Surrogate-model predictions

wurtzite GaN, pair made of yttrium substituting for gallium and iron substituting for gallium (Y_Ga–Fe_Ga) by ML-HSE06 hybrid DFT => binding energy (positive if they attract) (between neutral defects) 0.07 eV